Crystal; Space group; Method; Elastic tensor component C44 [GPa]
N23H27ClO4; P1; ML-r2SCAN+rVV10; 9.1
V3In9Ga12Cu4O43; I-4m2; ML-r2SCAN; 67.2
Y3Au3Se2; P-62m; ML-r2SCAN; 40.4
La4TaCr5N11; Ima2; ML-r2SCAN; 79.0
hexagonal Mg4Ti12V3Sn2W3; P-62m; ML-r2SCAN; 46.3
orthorhombic SrMgIrZn2; Imm2; ML-r2SCAN; 29.3
orthorhombic Bi4TeRu3I10; Fmm2; ML-r2SCAN+rVV10; 9.5
Lu2Zr2Cr2Co3Si7; C2/m; ML-r2SCAN; 106.6
tetragonal Ac2Ag3Bi4; P4/nmm; ML-r2SCAN+rVV10; 24.2
hexagonal Ta15As8Se12; P63/m; ML-r2SCAN+rVV10; 58.6
rhombohedral V3Pd2C2; R-3m; ML-r2SCAN; 77.0
Hf6In18Sb5Mo3; P4/mmm; ML-r2SCAN; 41.4
monoclinic TePdRhSe2S; C2/m; ML-r2SCAN; 37.5
tetragonal ScTiP; P4/nmm; ML-r2SCAN; 86.9
tetragonal TmOBr; P4/nmm; ML-r2SCAN; 16.3
Ba2RuZn3; R-3m; ML-r2SCAN; 13.2
orthorhombic Sr2La2Al4BrF; Imm2; ML-r2SCAN+rVV10; 26.9
La3Cu2H6Rh2; P42/mcm; ML-r2SCAN+rVV10; 36.1
tetragonal Ta4NbZn; P4/mmm; ML-r2SCAN; 69.7
trigonal Li3LaAs2; P-3m1; ML-r2SCAN; 39.2
trigonal Y2MgMn2; P-3; ML-r2SCAN; 31.7
orthorhombic MoIr2Si3; Pmc21; ML-r2SCAN; 107.8
Sc4CPMg2; P2/m; ML-r2SCAN; 32.6
Ba3Mg; Pmmm; ML-r2SCAN; 5.6
cubic Ta6Ti9Ni5; Pm-3n; ML-r2SCAN; 64.6
tetragonal CaYGa4; I-4m2; ML-r2SCAN; 38.2
trigonal Sc21Ti3Sb20; P-3; ML-r2SCAN; 49.8
orthorhombic PtRhZn; Ima2; ML-r2SCAN; 89.7
rhombohedral La8As3SeS4; R-3m; ML-r2SCAN+rVV10; 65.7
orthorhombic Sc3La2In3; Immm; ML-r2SCAN; 40.8
orthorhombic Re6W8C3N9; Cmmm; ML-r2SCAN; 202.8
monoclinic AgTi6Sn12; C2/m; ML-r2SCAN; 44.6